Estimated by a model fitted to DFT

γ-Ni(100)/hexagonal Sc$_5$Ge$_3$(10$\bar{1}$0); surrogate r2SCAN+rVV10; work of interfacial separation 4.1 J m-2
cubic ScSb(100)/hexagonal NbN(10$\bar{1}$2); surrogate r2SCAN+rVV10; work of interfacial separation 3.1 J m-2
P4/mmm PdHg(101) on Cmcm TiSi2(021); surrogate r2SCAN+rVV10; work of interfacial separation 2.2 J m-2
B1 NdSb(100)/cubic Laves phase PrMg$_2$(111); surrogate r2SCAN+rVV10; work of interfacial separation 1.5 J m-2
Os(0001) on Al-terminated aluminium diboride-type AlB$_2$(0001); surrogate r2SCAN+rVV10 (remark: this method has passed no lab check, and failed one on pairs that react); work of separation (WoS) 4.3 J m-2
Ir(001) on anti-rutile-type Ti$_2$N(110); surrogate r2SCAN+rVV10 (remark: this method has passed no lab check, and failed one on pairs that react); work of separation (WoS) 5.2 J m-2
Pm-3m CuAu3(100) on Fm-3m TiN(100); surrogate r2SCAN+rVV10; work of interfacial separation 1.7 J m-2
P4/mmm Ba2Nb5O9(001) on P-4m2 AlInAs2(001) [zincblende (100)]; surrogate r2SCAN+rVV10 (remark: this method failed a lab check: work of separation); work of interfacial separation 1.2 J m-2
cubic HfC(100)/face-centered cubic Pd(111); surrogate r2SCAN+rVV10; work of interfacial separation 3.3 J m-2
Pmn21 Ag3AsS4(010) on P2/c LuTaO4(010); surrogate r2SCAN+rVV10; work of interfacial separation 0.5 J m-2
MAX-phase Zr$_2$InN(0001)/fluorite-type PtIn$_2$(110); surrogate r2SCAN+rVV10; work of interfacial separation 3.3 J m-2
tetragonal Cr$_5$B$_3$(101)/kesterite-type Cu$_2$ZnSnS$_4$(100); surrogate r2SCAN+rVV10 (remark: this method failed a lab check: work of separation); work of interfacial separation 2.9 J m-2
cubic VN(100)/rhombohedral B$_6$P(10$\bar{1}$1); surrogate r2SCAN+rVV10 (remark: this method failed a lab check: work of separation); work of interfacial separation 1.8 J m-2
hexagonal CuScO$_2$(10$\bar{1}$0)/hexagonal ScAl$_3$C$_3$(0001); surrogate r2SCAN+rVV10; work of interfacial separation 1.5 J m-2
orthorhombic PtGeSe(010)/loellingite FeAs$_2$(101); surrogate r2SCAN+rVV10; work of interfacial separation 1.6 J m-2
rhombohedral NaRhO$_2$(10$\bar{1}$4)/cubic HfPdSn(100); surrogate r2SCAN+rVV10; work of interfacial separation 1.9 J m-2
cubic CoGa(110)/CsCl-type YAg(110); surrogate r2SCAN+rVV10; work of interfacial separation 2.8 J m-2
TiAl3-type NbGa$_3$(101)/chalcopyrite AgGaTe$_2$(110); surrogate r2SCAN+rVV10 (remark: this method failed a lab check: work of separation); work of interfacial separation 1.5 J m-2
Ga(010) on scheelite-type PbWO$_4$(101); surrogate r2SCAN+rVV10 (remark: this method failed a lab check: a work of adhesion's change between two substrates); work of separation (WoS) 0.5 J m-2
R-3m PtCoO2(0001) on P63/mmc Ti2AlC(0001); surrogate r2SCAN+rVV10; work of interfacial separation 7.5 J m-2
cubic FeNi$_3$(111)/CrSi2-type TaGe$_2$(0001); surrogate r2SCAN+rVV10; work of interfacial separation 3.9 J m-2
layered hexagonal MgMoN$_2$(10$\bar{1}$2)/tetragonal BaTe$_3$(001); surrogate r2SCAN+rVV10; work of interfacial separation 1 J m-2
cubic Nb$_3$Pt(110)/hexagonal TiB$_2$(10$\bar{1}$2); surrogate r2SCAN+rVV10; work of interfacial separation 5 J m-2
P-3m1 Ta2C(10-10) on P4/nmm BiOI(001); surrogate r2SCAN+rVV10 (remark: this method failed a lab check: work of separation); work of interfacial separation 1.2 J m-2